Compound; Symmetry; Functional; Remark; Result
amorphous Bi50Nb34La16 oxide; -; ML-r²SCAN; a learned potential made the glass; ε_s 26.6
amorphous zinc-gallium-tellurium (37 at.% Zn, 19 at.% Ga and 44 at.% Te); -; ML-r²SCAN+rVV10; a learned potential made the glass; formation energy -0.36 eV/atom
Mn6O20V7Zn2; R32; ML-r²SCAN+U; without LO-TO splitting; top zone-centre optical mode 665 cm^-1
NaTeO2Cl; P21/m; ML-HSE06; -; estimated band gap 4.03 eV